Estimates for ideal, clean interfaces

With ML-estimated r²SCAN+rVV10, we obtain for MnIr (101) on top of BAs (110) (remark: this method failed a lab check: work of separation) an interfacial work of separation of 2.56 J/m^2. With ML-estimated r²SCAN+rVV10, we obtain for Fm-3m TiC(100) on P4/mmm BaNb7O9(001) an interfacial work of separation of 2.36 J/m^2. With ML-estimated r²SCAN+rVV10, we obtain for MgSb₂O₆ (001) on top of CaMoO₄ (101) an interfacial work of separation of 1.43 J/m^2. With ML-estimated r²SCAN+rVV10, we obtain for P63/mmc Zr(10-11) on Pnma SrHfO3(001) (remark: this method failed a lab check: work of separation) an interfacial work of separation of 2.17 J/m^2. Calculations on Cmcm Sr3Sn2O7(100) on I-42d AgGaS2(101) with ML-estimated r²SCAN+rVV10 yield an interfacial work of separation of 0.86 J/m^2. Calculations on HfMo₂ (100) on top of Bi (0001) with ML-estimated r²SCAN+rVV10 yield an interfacial work of separation of 2.34 J/m^2. Calculations on P63/mmc Hf(10-10) on Pm-3m ScPt3(100) with ML-estimated r²SCAN+rVV10 yield an interfacial work of separation of 5.31 J/m^2. With ML-estimated r²SCAN+rVV10, we obtain for BaSrTi₂O₆ (110) [perovskite (100)] on top of MgH₂ (101) an interfacial work of separation of 1.17 J/m^2. Calculations on TlBr (100) on top of TmOI (001) with ML-estimated r²SCAN+rVV10 yield an interfacial work of separation of 0.23 J/m^2. Calculations on RbI (100) on top of LaSF (001) with ML-estimated r²SCAN+rVV10 yield an interfacial work of separation of 0.22 J/m^2. With ML-estimated r²SCAN+rVV10, we obtain for Im-3m Cs(100) on Pm-3m YPt3(100) an interfacial work of separation of 1.7 J/m^2. Calculations on Ti₅Si₃ (0001) on top of Cs₂TeCl₆ (111) with ML-estimated r²SCAN+rVV10 (remark: this method failed a lab check: work of separation) yield an interfacial work of separation of 1.64 J/m^2. With ML-estimated r²SCAN+rVV10, we obtain for Pnma SrH2(100) on R-3m RbHoS2(0001) an interfacial work of separation of 0.19 J/m^2. Calculations on NbO (110) with a Pb (111) overlayer with ML-estimated r²SCAN+rVV10 (remark: this method has passed no lab check, and failed one on pairs that react) yield an interfacial work of separation of 1.84 J/m^2. With ML-estimated r²SCAN+rVV10, we obtain for Cmcm TiSi2(001) on P63/mmc Tm(10-10) an interfacial work of separation of 2.92 J/m^2. Calculations on Al (111) on top of LaMg₃ (110) with ML-estimated r²SCAN+rVV10 yield an interfacial work of separation of 1.86 J/m^2. Calculations on LiF (100) on top of As₂Te₃ (201) with ML-estimated r²SCAN+rVV10 yield an interfacial work of separation of 0.19 J/m^2. Calculations on LiGa (110) on top of CoPt (100) with ML-estimated r²SCAN+rVV10 yield an interfacial work of separation of 3.34 J/m^2. Calculations on P63/mmc Mg(0001) on Pmmn Cu3Al(001) with ML-estimated r²SCAN+rVV10 yield an interfacial work of separation of 2.11 J/m^2. Calculations on YGe (111) on top of AgCuS (010) with ML-estimated r²SCAN+rVV10 (remark: this method failed a lab check: work of separation) yield an interfacial work of separation of 1.63 J/m^2. Calculations on Cr (111) on top of CuAl₂ (110) with ML-estimated r²SCAN+rVV10 yield an interfacial work of separation of 3.24 J/m^2. With ML-estimated r²SCAN+rVV10, we obtain for ScB₂ (101̄1) on top of AlP (110) (remark: this method failed a lab check: work of separation) an interfacial work of separation of 1.77 J/m^2. Calculations on Ag (100) on top of TlInS₂ (0001) with ML-estimated r²SCAN+rVV10 (remark: this method failed a lab check: work of separation) yield an interfacial work of separation of 0.59 J/m^2. Calculations on Pm-3n Nb3Au(110) on Pm-3m AuZn(110) with ML-estimated r²SCAN+rVV10 yield an interfacial work of separation of 3.49 J/m^2. With ML-estimated r²SCAN+rVV10, we obtain for V₃B₂ (100) on top of NiB (110) an interfacial work of separation of 5.99 J/m^2. Calculations on ZrSe₂ (0001) on top of CdO (100) with ML-estimated r²SCAN+rVV10 yield an interfacial work of separation of 0.5 J/m^2. With ML-estimated r²SCAN+rVV10, we obtain for Pm-3n Mo3Si(110) on P4132 Ta3Al2C(100) an interfacial work of separation of 5.22 J/m^2. With ML-estimated r²SCAN+rVV10, we obtain for PdGa (100) on top of RuO₂ (110) an interfacial work of separation of 1.7 J/m^2. With ML-estimated r²SCAN+rVV10, we obtain for I4/mcm Fe2B(101) on R-3m NiBr2(0001) (remark: this method failed a lab check: work of separation) an interfacial work of separation of 0.28 J/m^2. Calculations on ThO₂ (111) with a Sb (0001) overlayer with ML-estimated r²SCAN+rVV10 (remark: this method failed a lab check: a work of adhesion's change between two substrates) yield an interfacial work of separation of 0.32 J/m^2. With ML-estimated r²SCAN+rVV10, we obtain for MgB₂ (101̄1) on top of AlTi₄N₃ (0001) an interfacial work of separation of 4.23 J/m^2. Calculations on LiTl (110) on top of V (110) with ML-estimated r²SCAN+rVV10 yield an interfacial work of separation of 2.49 J/m^2.